Estimates, from a fitted model

ML-estimated thermal conductivity (Cr2Nb3Sn3V6): 4.36 W m⁻¹ K⁻¹
ML-estimated thermal conductivity (NbNiSb): 3.99 W m⁻¹ K⁻¹
ML-estimated thermal conductivity (In5O12Pr3): 7.9 W m⁻¹ K⁻¹
ML-estimated thermal conductivity (gold monosulfide (AuS)): 1.38 W m⁻¹ K⁻¹
ML-estimated thermal conductivity (H4O3Sr): 2.82 W m⁻¹ K⁻¹
ML-estimated thermal conductivity (O8RbW2Y): 3.96 W m⁻¹ K⁻¹
ML-estimated thermal conductivity (R3m SbTe3Tl3): 0.079 W m⁻¹ K⁻¹
ML-estimated thermal conductivity (Cu3ScSe4): 5.6 W m⁻¹ K⁻¹
ML-estimated thermal conductivity (Ca0.7Ce0.3Pd0.88Sb): 9.9 W m⁻¹ K⁻¹
ML-estimated thermal conductivity (CaDyPt): 43.6 W m⁻¹ K⁻¹